Rough figures, taken from calculations and perturbed at random.

Within the approximate DFT-HSE06 approximation, the binding energy (neutral defects, energy cost of separating the pair) for the (Sn_Si–S_Si) defect complex in Si takes the value about 0.4 eV.
The binding energy (neutral defects, energy cost of separating the pair) that approximate DFT-HSE06 assigns to Sc on Al's site next to Si on Al's site in wurtzite AlN (P63mc) is about 0.58 eV.
Method: approximate DFT-HSE06; property: binding energy (neutral defects, energy cost of separating the pair); structure: the (Cl_S–Al_Zn) defect complex in zinc-blende ZnS (No. 216) (remark: the host may rearrange around Al_Zn–Cl_S(0)); value: 0.5 eV.
The approximate DFT-HSE06 number for the binding energy (neutral defects, energy cost of separating the pair) of the (V_O–Mg_Sc) defect complex in bixbyite Sc2O3 is about 4.1 eV.
The binding energy (neutral defects, energy cost of separating the pair) for F on O's site next to Sn on Hf's site in monoclinic HfO2 (P21/c), according to approximate DFT-HSE06, is about 1.2 eV.
If you need the binding energy (neutral defects, energy cost of separating the pair) for the (As_N–As_N) defect complex in GaN, approximate DFT-HSE06 gives -0.1 eV.
If approximate DFT-HSE06 is used for the (Nb_Zr–Cl_O) defect complex in monoclinic ZrO2, the resulting binding energy (neutral defects, energy cost of separating the pair) is 1.5 eV.
The binding energy (neutral defects, energy cost of separating the pair) obtained with approximate DFT-HSE06 for the (Sn_C–Si_C) defect complex in cubic diamond (C) is about -3.7 eV.
If approximate DFT-HSE06 is used for the (H_i–Al_Si) defect complex in zinc-blende SiC (remark: Al_Si(0) may not be converged), the resulting binding energy (neutral defects, energy cost of separating the pair) is about 4.15 eV.
